These calculated values have been blurred a little, so none is exact

formula & system & theory & binding energy for Be_Al(0) + v_N(+1) → Be_Al–v_N(+1) [eV] \\
\hline
wurtzite AlN & single Be atom replacing Al adjacent to the N monovacancy & approximate HSE06 & 2.25 \\